Output of a DFT surrogate for real and hypothetical materials (not calculations).

Compound; Space group; System; Method; Result
Mg₄Sb₂O₉; P3̄c1; -; ML-r2SCAN, quasi-harmonic to first order; average linear CTE at 300 K (r2SCAN) 8 ×10⁻⁶ K⁻¹
rhenium monosilicide/diamond(100) interface; -; -; ML-r2SCAN meta-GGA; specific interfacial energy 4.0 J/m²
Ta4Pt3Se6Pd8; P-3; (10-10) surface; ML-RPBE; DFT-RPBE adsorption energy E_ads of H -0.4 eV
CaSr₃Si₃Ge₂O₁₄; C2/m; (100) facet, from the bulk band edges; ML-r2SCAN meta-GGA; ionization potential 7.0 eV